{"formula": "Al2K3O8(01-18) slab", "sg": "R-3m", "xc": "ML-r²SCAN", "work function [eV]": 5.01}
{"formula": "Nb2CoO6(20-1) slab", "sg": "C2/m", "case": "from the bulk band edges", "xc": "ML-HSE06", "ionization potential [eV]": 8.54}
{"formula": "β-Ga2O3(001) contacted by ScGa3", "xc": "ML-r2SCAN with HSE06 band edges", "remark": "this method failed a lab check", "electron barrier [eV]": -0.04}
{"formula": "C9H9ClN2O2", "sg": "P-1", "case": "temperature: 300", "xc": "ML-r2SCAN+rVV10", "mean lattice thermal conductivity with one isotope of each element at 300 K by the Boltzmann equation in r2SCAN [W/(m K)]": 1.67}
{"formula": "SiO2(100) [P4_12_12] on CdCN2(01-12)", "xc": "ML-r2SCAN+rVV10 with HSE06 band edges", "valence offset (film less substrate) [eV]": -2.18}
{"formula": "amorphous HfO2 with a crystalline Au3Ni overlayer", "xc": "ML-r²SCAN", "remark": "a learned potential made the glass", "unrelaxed work of separation [J/m²]": 0.84}
{"formula": "Gd2Sn2O7(110) deposited on rhombohedral GeTe(11-20)", "xc": "ML-r2SCAN+rVV10", "remark": "this method failed a lab check", "work of separation [J/m²]": 0.63}
{"formula": "CoAsS(100) deposited on Bi2TeO5(100)", "xc": "ML-r2SCAN+rVV10", "remark": "this method failed a lab check", "work of separation [J/m²]": 0.66}